Calculated results with some random noise added

alpha-Al2O3 (R-3c), interstitial O atom in the first coordination shell of La occupying one Al site by approximate HSE06 → defect-pair binding energy for La_Al(+1) + O_i(+1) → La_Al–O_i(+2) 0.35 eV
HfO2 (Pca21), Al_Hf-Sr_Hf pair by approximate HSE06 (remark: the host may rearrange around Al_Hf–Sr_Hf(-1)) → association energy for Al_Hf(-1) + Sr_Hf(0) → Al_Hf–Sr_Hf(-1) 0.99 eV